Estimated by a model fitted to DFT

orthorhombic V3B4(112) deposited on titanium disilicide (010) (Fddd)
functional: ML-r²SCAN+rVV10
work of separation: 3.55 J/m2

monoclinic CuAl(001) deposited on tetragonal platinum manganese (001)
functional: ML-r²SCAN+rVV10
work of separation: 3.67 J/m2

P4132 Nb3Al2C(110) on Fm-3m Co2FeAl(110)
functional: ML-r²SCAN+rVV10
work of separation: 3.56 J/m2

lead(111) deposited on molybdenum dioxide (100) (tugarinovite type)
functional: ML-r²SCAN+rVV10
remark: this method has passed no lab check, and failed one on pairs that react
work of separation: 0.63 J/m2

orthorhombic Nb3B4(001) deposited on rhombohedral RbLaSe2(0001)
functional: ML-r²SCAN+rVV10
remark: this method failed a lab check: work of separation
work of separation: 0.25 J/m2

monoclinic calcium dialuminate (110) deposited on rhombohedral RbLaO2(10-14)
functional: ML-r²SCAN+rVV10
work of separation: 1.68 J/m2

tetragonal Sr2Nb5O9(001) deposited on cubic lead selenide (100)
functional: ML-r²SCAN+rVV10
remark: this method failed a lab check: work of separation
work of separation: 1.19 J/m2

tetragonal tin(100) deposited on trigonal neodymium oxide (0001)
functional: ML-r²SCAN+rVV10
remark: this method failed a lab check: work of separation
work of separation: 0.64 J/m2

rhombohedral lithium cobalt oxide (0001) deposited on trigonal BaMg2Bi2(0001)
functional: ML-r²SCAN+rVV10
work of separation: 1.32 J/m2

cubic LaMg(100) deposited on tetragonal PdHg(101)
functional: ML-r²SCAN+rVV10
work of separation: 2.47 J/m2

hexagonal zinc oxide (0001)B deposited on rhombohedral KPrO2(0001)
functional: ML-r²SCAN+rVV10
work of separation: 1.12 J/m2

C2/m Ni3Sn4(20-1) on Fm-3m Ir(111)
functional: ML-r²SCAN+rVV10
work of separation: 3.55 J/m2